# Properties predicted by machine learning

When the InVO4(010) [Cmcm]/GeO2(10-10) [P3_121] heterojunction is calculated with ML-r2SCAN+rVV10 with HSE06 band edges, the valence band step from GeO2 to InVO4 is 0.59 eV.
We ran ML-r2SCAN+rVV10 with HSE06 band edges on the CdSe(110) [F-43m]/BaSiN2(010) [Cmce] heterojunction and found that its valence band step from BaSiN2 to CdSe is -1.46 eV.
When the LaAsTe(100) [Pnma]/CaMg2N2(0001) [P-3m1] heterojunction is calculated with ML-r2SCAN+rVV10 with HSE06 band edges, the valence band step from CaMg2N2 to LaAsTe is 0.97 eV.
When the NiWO4(010) [P2/c]/La2SiO5(10-1) [P2_1/c] heterojunction is calculated with ML-r2SCAN+rVV10 with HSE06 band edges, the valence band step from La2SiO5 to NiWO4 is -0.07 eV.
When the SiC2N4(100) [Pn-3m]/ZrO2(110) [Fm-3m] heterojunction is calculated with ML-r2SCAN+rVV10 with HSE06 band edges, the valence band step from ZrO2 to SiC2N4 is 0.78 eV.
When the Ca2Sn(001) [Pnma]/CeO2(110) [Fm-3m] heterojunction is calculated with ML-r2SCAN+rVV10 with HSE06 band edges, the valence band step from CeO2 to Ca2Sn is 2.98 eV.
When the Bi2O2S(021) [Pnnm]/MgP2(100) [Pna2_1] heterojunction is calculated with ML-r2SCAN+rVV10 with HSE06 band edges, the valence band step from MgP2 to Bi2O2S is -0.89 eV.
We ran ML-r2SCAN+rVV10 with HSE06 band edges on the SnO(001) [P4/nmm]/CsPbBr3(010) [Pnma] heterojunction and found that its valence band step from CsPbBr3 to SnO is 1.09 eV.
When the TaRuSb(110) [F-43m]/LuNiSb(110) [F-43m] heterojunction is calculated with ML-r2SCAN+rVV10 with HSE06 band edges, the valence band step from LuNiSb to TaRuSb is -0.44 eV.
When P212121 ZnO2H2(001) on P42/mnm MgF2(100) is calculated with ML-r2SCAN+rVV10 with HSE06 band edges, the valence band step from MgF2 to ZnO2H2 is 2.69 eV.
We ran ML-r2SCAN+rVV10 with HSE06 band edges on the La2SiO5(100) [P2_1/c]/GeAsSe(001) [Pnna] heterojunction and found that its valence band step from GeAsSe to La2SiO5 is -0.43 eV.
When the Ar(100) [Fm-3m]/KBr(110) [Fm-3m] heterojunction is calculated with ML-r2SCAN+rVV10 with HSE06 band edges, the valence band step from KBr to Ar is -4.43 eV.